monoclinic BaGa4Se9 [Pc] / ML-HSEsol / static relative permittivity: 14.9
Pb(111) on PbO(001) (litharge structure) / ML-r²SCAN+rVV10 with HSE06 band edges / electron Schottky barrier: 0.85 eV